Formula; Symmetry; Case; Method; Remark; Result
Fm-3m BaF2(111) on P-3m1 BaMg2P2(0001); -; -; ML-r2SCAN+rVV10 with HSE06 band edges; -; valence-band offset (BaF2 minus BaMg2P2) -5.77 eV
K2Cu2TiS4; P42/mcm, No. 132; -; ML-HSE06 with spin-orbit coupling where it matters, averaged at 300 K, over all directions; -; avg. m_h* at the HSE06 level 1.22 mₑ
amorphous SiO2/HfO2 with an oxide layer of 50% P and 50% Zr; -; -; ML-r2SCAN; "a learned potential made the glass; this method failed a lab check; the HfO2 is largely crystalline"; ΔV_T -0.293 V
PtSiSb; Pbca; interstitial H; ML-DD-RSH-CAM; further charges may be stable; donor level (0/+1) above E_v 0.23 eV
Zr3ZnPdPtAl3; P-6, No. 174; -; ML-r2SCAN; -; predicted electronic band gap 0.00 eV
Ti3CoGa2; P4mm, No. 99; -; ML-r2SCAN+rVV10; -; shear modulus of elasticity 70 GPa
N6H14O2Te; P-1, No. 2; -; ML-r2SCAN+rVV10; -; effective mass of electrons 1.33 mₑ
amorphous Bi23Mg21Te44Se12; -; -; ML-r2SCAN+rVV10; a learned potential made the glass; density ρ 5.60 g/cm^3
ordered TlSi0.5Sn1.5AgAs4; P21/c, No. 14; -; ML-r2SCAN+rVV10; -; shear modulus of elasticity 21.4 GPa
LuBiPbO5; P-1, No. 2; -; ML-r2SCAN; -; effective mass of electrons 0.86 mₑ
Sr2TlVSb2O10; C2/c; -; ML-r2SCAN, quasi-harmonic to first order; -; average linear CTE at 300 K (r2SCAN) 9.0 ppm/K
amorphous Mg71La29; -; -; ML-r2SCAN; a learned potential made the glass; density ρ 3.44 g/cm^3
O-terminated diamond(100)/Zr2Rh interface; -; -; ML-r2SCAN; -; interface energy -5.97 J m⁻²
Ag(111) on top of NaTaO3(120) (orthorhombic perovskite type); -; -; ML-r2SCAN+rVV10 with HSE06 band edges; -; n-type Schottky barrier height 0.12 eV
In0.0625Al0.9375As0.3125P0.6875/AlAs on GaAs(001); -; -; ML-HSE06 + spin-orbit coupling; this method failed a lab check; valence-band offset (In0.0625Al0.9375As0.3125P0.6875 minus AlAs) -0.19 eV
cubic GaP(110)/rhombohedral KErS2(10-14) heterostructure; -; -; ML-r2SCAN+rVV10 with HSE06 band edges; 4f levels left out; valence-band offset (GaP minus KErS2) 0.97 eV
Ca2AlIn; Fm-3m; -; ML-r2SCAN; -; plasma energy 5.76 eV
Cd(0001) on top of Si2N2O(110) (sinoite type); -; -; ML-r2SCAN+rVV10; this method failed a lab check; interface separation energy 1.01 J m⁻²
interface of GaAs1−xSbx (x = 0.5) with InAs1−xPx (x = 0.4375) grown on GaSb(001); -; -; ML-HSE06 + spin-orbit coupling; this method failed a lab check; valence-band offset (GaAs0.5Sb0.5 minus InAs0.5625P0.4375) 0.55 eV
Pt3Sn on Cd2SeTe(001); -; -; ML-r2SCAN with HSE06 band edges; this method failed a lab check; n-type Schottky barrier height 0.14 eV
glassy Si0.61Y0.21Al0.18O1.57N0.16; -; -; an ML model of a learned potential; -; density ρ 3.06 g/cm^3
Ba2Mg3F10; C2/m, No. 12; magnesium-site ruthenium (Ru_Mg); ML-DD-RSH-CAM; further charges may be stable; acceptor level (-1/0) above E_v 9.34 eV
interface of β-AlGaO3 with β-Al0.25In0.25Ga1.5O3 grown on β-Al1.25Ga0.75O3(010); -; -; an ML model of a dielectric-dependent hybrid + spin-orbit coupling; this method failed a lab check; valence-band offset (β-AlGaO3 minus β-Al0.25In0.25Ga1.5O3) -0.08 eV
tetragonal WO3(001)/hexagonal K3As(0001) heterostructure; -; -; ML-r2SCAN+rVV10 with HSE06 band edges; -; valence-band offset (WO3 minus K3As) -2.10 eV